Estimates for ideal, clean interfaces

Calculations on the MgTe(101̄0)/AlTaO₄(001) interface with ML-r2SCAN+rVV10 yield a work of separation of 0.6 J/m². Calculations on Fm-3m TaN(100) on P4/mmm TaRu(110) with ML-r2SCAN+rVV10 yield a work of separation of 3.7 J/m². With ML-r2SCAN+rVV10, we obtain for the TaGe₂(0001)/Ba₃P₂O₈(0001) interface (remark: this method failed a lab check: work of separation) a work of separation of 0.7 J/m². Calculations on the HfC(100)/WS₂(0001) interface with ML-r2SCAN+rVV10 (remark: this method failed a lab check: work of separation) yield a work of separation of 0.5 J/m². With ML-r2SCAN+rVV10, we obtain for Pc Ag2ZnSiS4(010) on I41/amd BaCu2O2(112) a work of separation of 1 J/m². With ML-r2SCAN+rVV10, we obtain for the Nb₃Au(100)/Nb₃Al₂C(100) interface a work of separation of 4.6 J/m². Calculations on the Mg(0001)/TiO2-terminated SrTiO₃(001) interface with ML-r2SCAN+rVV10 (remark: this method failed a lab check: a work of adhesion's change between two substrates) yield a work of separation of 1.3 J/m². Calculations on the β-W(100)/Ca₃VN₃(100) interface with ML-r2SCAN+rVV10 (remark: this method failed a lab check: work of separation) yield a work of separation of 2.3 J/m². Calculations on the ScPt₃(111)/Li(111) interface with ML-r2SCAN+rVV10 yield a work of separation of 2.6 J/m². With ML-r2SCAN+rVV10, we obtain for the Ru(0001)/LiZnN(110) interface (remark: this method failed a lab check: work of separation) a work of separation of 2.6 J/m². Calculations on the LaGa₂(0001)/BaB₂O₄(112̄0) interface with ML-r2SCAN+rVV10 (remark: this method failed a lab check: work of separation) yield a work of separation of 1.2 J/m². With ML-r2SCAN+rVV10, we obtain for the Sr₂Nb₂O₇(010)/VFeSb(110) interface a work of separation of 1.2 J/m². With ML-r2SCAN+rVV10, we obtain for the RbO(001)/TlBiS₂(0001) interface a work of separation of 0.4 J/m². Calculations on F-43m BeSe(110) on P6/mmm Li3N(10-10) with ML-r2SCAN+rVV10 yield a work of separation of 0.5 J/m². Calculations on the Ni(111)/NiSi(011) interface with ML-r2SCAN+rVV10 (remark: this method has passed no lab check, and failed one on pairs that react) yield a work of separation of 3.9 J/m². With ML-r2SCAN+rVV10, we obtain for Sb(0001) on LaInO3(010) (orthorhombic perovskite structure) (remark: this method failed a lab check: a work of adhesion's change between two substrates) a work of separation of 1.2 J/m². With ML-r2SCAN+rVV10, we obtain for the bcc W(110)/SrSn(010) interface a work of separation of 1.8 J/m². Calculations on the Ir₃Si(101)/Ir(111) interface with ML-r2SCAN+rVV10 yield a work of separation of 5.2 J/m². With ML-r2SCAN+rVV10, we obtain for Pm-3n V3Si(111) on I4/mmm In(101) a work of separation of 2.8 J/m². Calculations on the Ta₂N(112̄1̄)/YGe(111) interface with ML-r2SCAN+rVV10 yield a work of separation of 2.8 J/m². Calculations on the Ti₂GaN(0001)/PtSn₂(110) interface with ML-r2SCAN+rVV10 yield a work of separation of 3.3 J/m². Calculations on the Ba₂PCl(0001)/Si(111) interface with ML-r2SCAN+rVV10 yield a work of separation of 1 J/m². With ML-r2SCAN+rVV10, we obtain for the Ta₂N(0001)/NbRh₃(111) interface a work of separation of 5.7 J/m². Calculations on the PdGe(101)/Pd₇Se₄(010) interface with ML-r2SCAN+rVV10 yield a work of separation of 2.3 J/m².